These calculated values have been blurred a little, so none is exact

When a nearest-neighbor pair of Sc replacing a Hf atom and a La_Hf substitution in monoclinic HfO2 (P21/c) is calculated with approximate HSE06 (remark: the host may rearrange around La_Hf–Sc_Hf(+1); a lower state of La_Hf–Sc_Hf(+1) may be missing; the host may rearrange around La_Hf–Sc_Hf(0)), the E(+1/0) − E_VBM is 0.83 eV.

We ran approximate HSE06 on a single Mg atom replacing Zr and Mg on the Zr sublattice side by side in monoclinic ZrO2 (P21/c) and found that its binding energy (positive if they attract) (Mg_Zr(-2) + Mg_Zr(-2) → Mg_Zr–Mg_Zr(-4)) is -0.57 eV.

When a Mn_i interstitial in c-Si is calculated with approximate HSE06, the thermodynamic charge transition level (+2/+1) from the valence band is 0.54 eV.

When As on Si's site next to a vacancy of O in α-quartz SiO2 is calculated with approximate HSE06 (remark: the host may rearrange around As_Si–v_O(+1)), the +1/0 level, VBM-referenced is 4.23 eV.

We ran approximate HSE06 on an extra F atom between lattice sites next to an interstitial F atom in wurtzite GaN (remark: F_i can rearrange into a lower defect) and found that its energy gain upon F_i(-1) + F_i(-1) → F_i–F_i(-2) is -0.17 eV.

When Cl on the O sublattice in the first coordination shell of one Mg atom in place of a host Al atom in sapphire (Al2O3) is calculated with approximate HSE06, the (+2/0) level measured from the valence band maximum is 0.49 eV.